| crystal | space group | system | functional | remark | result |
|---|---|---|---|---|---|
| C17H13NOS2 | P-1, triclinic | - | ML-HSE06 hybrid DFT | - | estimated energy band gap 2.95 eV |
| TmZr7Sb8H4 | P-43m | - | ML-r²SCAN+rVV10 | - | rigidity modulus 54 GPa |
| amorphous Sb89Mg6Sr5 oxide | - | - | ML-r2SCAN meta-GGA | a learned potential made the glass | energy of formation -1.89 eV per atom |
| BaLaGaO4 | P212121, orthorhombic | - | ML-r2SCAN meta-GGA | - | estimated energy band gap 4.66 eV |
| Ba5Sn2N6 | C2/c | (11-2) surface | ML-r2SCAN meta-GGA | - | ionization potential (IP) 2.42 eV |
| Al2Si4S11 | P-1, triclinic | S-site vacancy (V_S) | ML-DD-RSH-CAM | further charges may be stable | (1+/0) level relative to the valence band maximum 1.17 eV |
| Ba7Nb(BO3)6 | P21/m | - | ML-r2SCAN meta-GGA | - | effective mass of electrons 8.6 m0 |
| amorphous HfO2 with an Ag3Zr overlayer | - | - | ML-r2SCAN meta-GGA | a learned potential made the glass | unrelaxed work of separation 1.45 J/m^2 |
| Sn5Se4 | P-42m | - | ML-r²SCAN+rVV10 | - | formation energy from the elements -0.27 eV per atom |
| ZrO2(001) (tetragonal zirconia type) with a Bi(0001) overlayer | - | - | ML-r²SCAN+rVV10 | this method failed a lab check | W_sep 0.35 J/m^2 |
| SrGe7Te8 | R3m, rhombohedral | - | ML-r²SCAN+rVV10 | - | average linear thermal expansivity at T = 300 K 14.8 ppm/°C |
| AlGaSb (Al fraction 0.5625)–InGaAs (In fraction 0.625) heterointerface grown on InAs(001) | - | - | ML-HSE06 with spin–orbit coupling | this method failed a lab check | barrier height for holes going from Al0.5625Ga0.4375Sb to In0.625Ga0.375As 0.26 eV |
| In0.25Al0.5625Ga0.1875P/In0.25Ga0.75As0.3125P0.6875 on InAs(001) | - | - | ML-HSE06 with spin–orbit coupling | this method failed a lab check | barrier height for electrons going from In0.25Al0.5625Ga0.1875P to In0.25Ga0.75As0.3125P0.6875 -0.19 eV |
| amorphous Si0.8Be0.2O1.8–ML MoSe2 interface | - | - | ML-r²SCAN with hybrid band edges | a learned potential made the glass; this method failed a lab check | conduction band offset (Si0.8Be0.2O1.8 minus MoSe2) 2.66 eV |
| Ir(110) contact to ML arsenene | - | - | ML-r²SCAN+rVV10 | - | unrelaxed work of separation W_sep 3.41 J/m^2 |
| Ga12H12TiI2N6 | P-1 | (011) surface, from the bulk band edges | ML-HSE06 hybrid DFT | - | ionization potential (IP) 5.06 eV |